Estimated by a model fitted to DFT

compound	space group	case	functional	result
tungstenite (tungsten disulphide)	P63/mmc	complex of a Re-for-W substitution and a Na interstitial	ML-DFT-HSE06	pair binding energy (Re(W)^{-1} + Na(i)^{+1} ⇌ (Re(W)-Na(i))^{0}, energy cost of separating the pair) 0.44 eV
silicon (Si)	-	complex of a substitutional Ag dopant and a F interstitial	ML-estimated DFT-HSE06	pair binding energy (Ag(Si)^{-1} + F(i)^{+1} ⇌ (Ag(Si)-F(i))^{0}, energy cost of separating the pair) 1.11 eV